Surrogate-model predictions

ML-r²SCAN+rVV10 gives P42/mnm CoGa3(001) on Pm-3m SrTiO3(100) (remark: this method failed a lab check: work of separation) a work of separation of 1.35 J/m². ML-r²SCAN+rVV10 predicts that Fm-3m Au(100) on I-42d MgSiAs2(101) (remark: this method failed a lab check: work of separation) has a work of separation of 1.67 J/m².